Values estimated by a neural network for materials that may not exist:

We ran ML-HSE06 + spin-orbit coupling on the interface of Al0.0625Ga0.9375As0.8125P0.1875 with In0.1875Al0.3125Ga0.5As on GaAs(001) (remark: this method failed a lab check) and found that its valence band offset (first layer relative to the second layer) is 0.0 eV.
When YGe on N-terminated diamond(110) is calculated with ML-r2SCAN, the interfacial energy is 4.5 J/m^2.
When the dilute limit of Ge doping in Rh (Fm-3m, No. 225) is calculated with ML-r2SCAN, the solution energy relative to the elemental solute is -0.8 eV.
When amorphous aluminum silicon phosphorus oxide (Si/(Al+Si+P) = 0.07, P/(Al+Si+P) = 0.06) is calculated with ML-r²SCAN+rVV10 (remark: a learned potential made the glass), the elastic modulus (E) is 144 GPa.
When Ti5Sn3 deposited on Si(111), with segregated As is calculated with ML-r²SCAN with HSE06 band edges (remark: this method failed a lab check), the n-type barrier height is 0.3 eV.
When InTaO4 (P21/c) is calculated with ML-r²SCAN and HSE06, the static dielectric constant ε0 is 44.
We ran ML-r²SCAN+rVV10 on single-layer MoSe2 contacted by Cu(111) and found that its work of separation without relaxation is 0.9 J/m^2.
When single-layer PdSe2 contacted by Pt(111) is calculated with ML-r²SCAN+rVV10 with HSE06 band edges (remark: this method failed a lab check), the n-type barrier height is 1.0 eV.
When BaMgSe2 (P3m1, No. 156) (at 300 K) is calculated with ML-r²SCAN+rVV10, the isotopically pure lattice thermal conductivity is 4 W m-1 K-1.
We ran ML-HSE06 + spin-orbit coupling on the interface of Ga0.375In0.625P with AlP0.125As0.875 on Ge(001) (remark: this method failed a lab check) and found that its conduction band offset (second layer relative to the first layer) is 0.0 eV.
We ran ML-r²SCAN+rVV10 on amorphous Ti-Al-Bi-O-N (cation ratio Ti:Al:Bi = 77:12:11, N/(N+O) = 0.32) (remark: a learned potential made the glass) and found that its elastic modulus (E) is 140 GPa.
When Fm-3m Pt(100) on P63/mmc WSe2(0001) is calculated with ML-r²SCAN+rVV10 with HSE06 band edges (remark: this method failed a lab check), the n-type barrier height is 0.9 eV.
We ran ML-r²SCAN+U on RhGaZnO4 (P4_122, No. 91) and found that its bulk modulus B is 199 GPa.
We ran ML-evGW0 on SiGeMo2W2O12 (Cmm2, No. 35) and found that its predicted band gap Eg is 1.5 eV.
When V2Sc4O11(11-1) surface (P1, No. 1) is calculated with ML-r2SCAN, the surface formation energy is 0.8 J/m^2.
When amorphous P-Zn-O-N (cation ratio P:Zn = 93:7, N/(N+O) = 0.85) is calculated with ML-r²SCAN+rVV10 (remark: a learned potential made the glass), the mass per unit volume is 3.1 g/cm3.
We ran ML-r2SCAN on the (310) surface of Y4Sc5Sn4SbS5 (I4/m) and found that its surface formation energy is 0.7 J/m^2.
We ran ML-r²SCAN+rVV10 with HSE06 band edges on I4/mmm WSi2(101) on I-42m Cu2CdSnS4(103) (remark: this method failed a lab check) and found that its n-type barrier height is 0.2 eV.
When interstitial H in Hf7ZrO16 (P1) (in the growth that favours it most) is calculated with ML-r²SCAN with HSE06 band edges (remark: further charges may be stable), the formation energy for EF in the middle of the band gap is 1.2 eV.
We ran ML-DD-RSH-CAM on N vacancy in Li3CaVN3 (R-3) (remark: further charges may be stable) and found that its donor level (0/1+) above Ev is 1.8 eV.
We ran ML-HSE06 + spin-orbit coupling on the interface of Hg0.25Zn0.75S0.0625Te0.9375 with Al0.3125In0.6875As on GaSb(110) (remark: this method failed a lab check) and found that its conduction band offset (second layer relative to the first layer) is -0.7 eV.
We ran ML-r²SCAN+rVV10 on W7MoS16 (P-6m2) (at 300 K) and found that its isotopically pure lattice thermal conductivity is 121 W m-1 K-1.
When In8PbO8 (Fm-3m, No. 225) is calculated with ML-r2SCAN, the elastic shear modulus is 23 GPa.
We ran ML-r²SCAN+rVV10 on Bi2Ag2Rb3Fr (Pm, No. 6) and found that its mh* is 2.8 m_e.
When the interface of β-Ga0.75Al1.25O3 with β-Al0.5In0.25Ga1.25O3 on β-Al0.25Ga1.75O3(−201) is calculated with an ML model of a dielectric-dependent hybrid + spin-orbit coupling (remark: this method failed a lab check), the conduction band offset (second layer relative to the first layer) is -0.8 eV.
We ran ML-r2SCAN on NbLa3 (P4mm, No. 99) and found that its elastic shear modulus is 16 GPa.
When Ir3Bi3Mg5La(10-10) surface (P-62m, No. 189) is calculated with ML-r2SCAN, the surface formation energy is 0.8 J/m^2.
We ran ML-r2SCAN on a neutral S vacancy in Sc2InS4 (Fd-3m) (S-rich) and found that its defect formation enthalpy ΔHf is 2.5 eV.
We ran ML-r2SCAN on amorphous Co91Al6B3 (remark: a learned potential made the glass; the modulus is about 15% above a fully relaxed glass's) and found that its elastic modulus (E) is 155 GPa.
When Ti3Sb4Te8PdPt2 (P4/mmm) is calculated with ML-r2SCAN (remark: without LO-TO splitting), the highest Γ-point phonon frequency is 241 cm⁻¹.
We ran ML-r²SCAN+rVV10 on K2Ba2AsP (Cm) (remark: without LO-TO splitting) and found that its highest Γ-point phonon frequency is 192 cm⁻¹.
We ran ML-HSE06 + spin-orbit coupling on the interface of Ga0.6875In0.3125Sb with AlSb0.75As0.25 on AlAs0.25Sb0.75(001) (remark: this method failed a lab check) and found that its valence band offset (first layer relative to the second layer) is 0.7 eV.